{"compound": "P4/mmm NbIr(100) deposited on P4_2/mnm ZnF2(100), lattice match 2", "method": "ML-r2SCAN+rVV10", "remark": "this method failed a lab check", "interface separation energy [J m⁻²]": 2.1}
{"compound": "InxGa1−xSb (x = 0.25)/GaSb heterojunction, pseudomorphic on InP0.875Sb0.125(001)", "method": "ML-HSE06+SOC", "remark": "this method failed a lab check", "barrier height for holes going from In0.25Ga0.75Sb to GaSb [eV]": 0.1}
{"compound": "Co3LaP2", "space_group": "Pmmn", "method": "ML-DFT-r2SCAN", "shear modulus of elasticity [GPa]": 82}
{"compound": "Hf3Sc3BeN8", "space_group": "R-3m", "method": "ML-DFT-r2SCAN", "unscreened plasma frequency [eV]": 2.7}